Within ML-HSE06, O49 Pt1 Ru11 Sr1 (space group I4̄) is found to have an electronic permittivity of 3.81.
amorphous Ti0.9Zr0.1O2 on InP was studied in ML-r2SCAN with hybrid band edges (remark: a learned potential made the glass; this method failed a lab check), where its electron barrier equals 1.24 eV.
Ca2 Fe1 O6 Sb1 (space group P2₁/c) (evaluated at temperature T = 300 K) was studied in ML-r2SCAN+U, where its isotopically pure lattice thermal conductivity equals 6.2 W/(m K).
The hydrogen interstitial in K2 O3 Ti1 (space group Cmcm) was studied in ML-DD-RSH-CAM (remark: further charges may be stable), where its transition level above valence band (+1/0) equals 5.02 eV.